Estimates for ideal, clean interfaces

[ML-r2SCAN+rVV10] hexagonal AuSn(10-10) deposited on rhombohedral KNdS2(0001) (remark: this method failed a lab check: work of separation): separation work = 0.44 J/m²
[ML-r2SCAN+rVV10] P4/nmm PbClF(001) on P4mm BaTiO3(110): separation work = 0.57 J/m²
[ML-r2SCAN+rVV10] cubic Cu3Au(100) deposited on hexagonal NbN(10-11): separation work = 3.31 J/m²
[ML-r2SCAN+rVV10] Fm-3m Pd(100) on Fm-3m ScAs(100): separation work = 3.26 J/m²